Rough figures, taken from calculations and perturbed at random

1. ZB InP, vacancy on the P site beside Mg substituting for In: approximate HSE06 (remark: at or just beyond a band edge in HSE06) ε(0/-1) referenced to the valence band edge 1.28 eV
2. zincite (ZnO), one Li atom in place of a host Zn atom in the first coordination shell of Li substituting for Zn: approximate HSE06 (remark: a level of Li_Zn(0) may be missing; Li_Zn probably holds its hole too weakly here) Fermi-level-dependent binding energy at the valence band's top 0.32 eV